Surrogate-model predictions

4H-SiC, P on Si's site next to a vacancy of C by surrogate HSE06 -> defect-pair binding energy for P_Si(+1) + v_C(+2) → P_Si–v_C(+3) -0.62 eV
diamond cubic Si (Fd-3m), Ag on Si's site next to interstitial vanadium (V, which isn't a vacancy) by ML-HSE06 -> binding energy of the complex (> 0 is attractive) for (Ag_{Si}–vanadium_{i})^{-} from Ag_{Si}^{-} + vanadium_{i}^{0} 1.91 eV
germanium, single Cl interstitial and a single C atom replacing Ge on neighbouring sites by ML-predicted HSE06 -> binding energy associated with C_Ge(0) + Cl_i(+1) → C_Ge–Cl_i(+1) 0.5 eV
wurtzite GaN, nearest-neighbor pair of an O interstitial and W in place of one Ga atom by ML-HSE06 -> E_B (neutral) 2.24 eV
monoclinic ZrO2, nitrogen atom occupying an oxygen site next to antimony substituting for zirconium by estimated HSE06 -> energy released by the reaction N_O(+3) + Sb_Zr(+1) → N_O–Sb_Zr(+4) -0.02 eV
β-Ga2O3, F on O's site next to P on O's site by surrogate HSE06 -> binding energy when E_F lies at the host's own trapped hole's level -1.22 eV
zinc-blende GaP, nearest-neighbor pair of Si at a Ga site and a Br atom occupying a P site by surrogate HSE06 -> binding energy (positive if they attract) (Fermi level at mid-gap) -0.69 eV
β-Si3N4 (P63/m), V_N vacancy paired with a vacancy on the Si site by ML-HSE06 -> binding energy, neutral complex from neutral partners 5.27 eV
zinc-blende InP, Te-on-P substitution with As at a site normally held by In as its nearest neighbour by estimated HSE06 -> binding energy (positive if they attract) (As_In(0) + Te_P(+1) → As_In–Te_P(+1)) 0.62 eV
crystalline InGaZnO4, with Ga and Zn ordered in rows, Sc on Zn's site next to a vacancy of Ga by estimated HSE06 -> reaction energy gain for Sc_Zn(+1) + v_Ga(-3) → Sc_Zn–v_Ga(-2) 1.29 eV
hafnon, HfSiO4, B substituting for Si and a single Sc atom replacing Hf on neighbouring sites by ML-estimated HSE06 -> binding energy (positive if they attract) (B_Si(-1) + Sc_Hf(-1) → B_Si–Sc_Hf(-2)) -0.36 eV
orthorhombic Si2N2O, 1NN complex of Sb substituting for Si with the Al_Si substitutional defect by ML-estimated HSE06 -> reaction energy gain for Al_Si(-1) + Sb_Si(-1) → Al_Si–Sb_Si(-2) -0.44 eV
quartz-type GeO2, Se_O-Si_O pair by ML-estimated HSE06 -> binding energy when E_F lies at mid-gap 1.25 eV
monoclinic HfO2, nearest-neighbour configuration of Ti substituting for Hf and Cr at an interstitial site by ML-HSE06 -> binding energy (attraction positive) for Ti_Hf(0) + Cr_i(+3) → Ti_Hf–Cr_i(+3) 0.45 eV
zinc-blende BAs, As on the B sublattice in the first coordination shell of Mg on the B sublattice by ML-estimated HSE06 -> energy gain upon As_B(+1) + Mg_B(-1) → As_B–Mg_B(0) 0.42 eV
bromellite (BeO), nearest-neighbour pair of F substituting for O and Nb substituting for Be by surrogate HSE06 -> reaction energy gain for F_O(+1) + Nb_Be(+3) → F_O–Nb_Be(+4) -2.13 eV